Output of a DFT surrogate for known or invented materials (not calculations)

CdSbF5 in P21/c by ML-HSE -> estimated band gap 5.1 eV